Estimated by a model fitted to DFT

According to surrogate r2SCAN+rVV10, MgBr$_2$(0001) with a ThIr$_5$(10-10) overlayer (remark: this method failed a lab check: work of separation) has a separation work of 0.51 J/m2.

According to surrogate r2SCAN+rVV10, TlBiTe$_2$(10-14) with an OsSi(100) overlayer has a separation work of 2.02 J/m2.

At the surrogate r2SCAN+rVV10 level, P63/mmc Dy(0001) on Pm-3m YMg(111) shows a separation work of 2.03 J/m2.

At the surrogate r2SCAN+rVV10 level, C2/m CoGe(110) on Fm-3m ZrO2(110) (remark: this method failed a lab check: work of separation) shows a separation work of 1.33 J/m2.

At the surrogate r2SCAN+rVV10 level, NbP(103) with a NbGe$_2$(10-10) overlayer shows a separation work of 2.56 J/m2.

According to surrogate r2SCAN+rVV10, Pd$_4$Se(001) with a Cu(111) overlayer has a separation work of 3.27 J/m2.

At the surrogate r2SCAN+rVV10 level, Cu$_3$NbSe$_4$(100) with a RbF(100) overlayer shows a separation work of 0.59 J/m2.

According to surrogate r2SCAN+rVV10, BiPO$_4$(0001) with a Li$_2$S(111) overlayer has a separation work of 0.8 J/m2.

At the surrogate r2SCAN+rVV10 level, tetragonal YB4(100) grown on cubic Cs2PtCl6(110) (remark: this method failed a lab check: work of separation) shows a separation work of 1.22 J/m2.

According to surrogate r2SCAN+rVV10, SrCuAs(10-10) with a Na(110) overlayer (remark: this method failed a lab check: work of separation) has a separation work of 0.63 J/m2.

According to surrogate r2SCAN+rVV10, CdTe(100) with a RuSb$_2$(101) overlayer has a separation work of 0.89 J/m2.

At the surrogate r2SCAN+rVV10 level, DyH$_2$(110) with a SiTe$_2$(10-10) overlayer shows a separation work of 1.31 J/m2.

According to surrogate r2SCAN+rVV10, Fd-3m NdMg2(100) on Fm-3m HfN(100) has a separation work of 1.9 J/m2.

At the surrogate r2SCAN+rVV10 level, Ge$_2$Sb$_2$Te$_5$(0001) with a tetragonal ZrO$_2$(100) overlayer shows a separation work of 0.47 J/m2.

According to surrogate r2SCAN+rVV10, KCl(100) with an Er(10-10) overlayer (remark: this method failed a lab check: work of separation) has a separation work of 0.35 J/m2.

According to surrogate r2SCAN+rVV10, AgInTe$_2$(001) with a Bi(01-12) overlayer (remark: this method failed a lab check: work of separation) has a separation work of 0.49 J/m2.

According to surrogate r2SCAN+rVV10, PdGa(100) with a NiGe(001) overlayer has a separation work of 2.23 J/m2.

According to surrogate r2SCAN+rVV10, Fd-3m LaMg2(110) on Fm-3m Cu(111) has a separation work of 2.44 J/m2.

At the surrogate r2SCAN+rVV10 level, KAuO$_2$(001) with a NaYS$_2$(0001) overlayer shows a separation work of 0.89 J/m2.

At the surrogate r2SCAN+rVV10 level, TiTc(100) with an IrGe$_4$(10-10) overlayer shows a separation work of 4.19 J/m2.

At the surrogate r2SCAN+rVV10 level, C2/m NbSb2(10-1) on C2/m TaTe2(20-1) shows a separation work of 0.47 J/m2.

According to surrogate r2SCAN+rVV10, Ni(100) with a CuAl$_2$(211) overlayer has a separation work of 4.59 J/m2.

According to surrogate r2SCAN+rVV10, MgWO$_4$(010) with a TcP$_3$(100) overlayer has a separation work of 0.35 J/m2.

At the surrogate r2SCAN+rVV10 level, NaCl(110) with a Mg$_2$Si(110) overlayer shows a separation work of 0.42 J/m2.